compound, symmetry, functional, static dielectric constant κ
PdGeTeS2, C2/m, ML-r2SCANh, 9.4
CoNiF5, C2/c, ML-r2SCAN+U and HSE06, 7.0